Values estimated by a neural network for materials that may not exist (not calculations):

compound, symmetry, functional, result
SnCl₄, #14, ML-r2SCAN meta-GGA, r2SCAN high-frequency relative permittivity 2.7
Ba₂OI₂, #72, ML-r2SCAN and r2SCAN+rVV10, ε_inf 3.7
Al₂F₅, #87, ML-HSEsol, ε_inf 2.0
MgSb₂Se₂S₂, #166, ML-HSE06 hybrid DFT, ε_inf 11
Rb₃BiO₃, #198, ML-HSE06 hybrid DFT, ε_inf 2.9
LiSiTe₂, #2, ML-r2SCAN meta-GGA, r2SCAN high-frequency relative permittivity 7.4
K₂Na₂IrO₄, #12, ML-r2SCAN and HSE06, ε_inf 3.3
LaSnSbO₆, #149, ML-r2SCAN meta-GGA, ε_inf 3.7